Machine-learning estimates, not calculations

With ML-r2SCAN, we obtain for the -2 state of C(O) diffusing via V(O) in ZnO in P63mc (wurtzite) a kinetic barrier to long-range diffusion of 2.73 eV.
Calculations on Co migration by the interstitial mechanism in ZnTe in F-43m (zinc-blende, charge -1) with ML-estimated r2SCAN yield an activation energy for migration of 0.55 eV.
With ML-estimated DFT (r2SCAN), we obtain for diffusion of interstitial vanadium in tetragonal ZrO₂ (3+ charge state) a migration barrier of 2.35 eV.
With ML-predicted r2SCAN, we obtain for In migration by the interstitial mechanism in SiC in P63mc (4H, charge +1) a migration barrier of 2.25 eV.
With ML-predicted HSE06, we obtain for interstitial Cr with charge +2 in wurtzite GaN a migration barrier of 1.77 eV.